orthorhombic BaAgPuS₃(201) surface (space group Pnma) / ML-RPBE / ΔE_H (RPBE): 0.3 eV
triclinic CsRbSiTe₃ (space group P1̄) / ML-r2SCAN+rVV10 / effective mass (holes): 1.8 m_0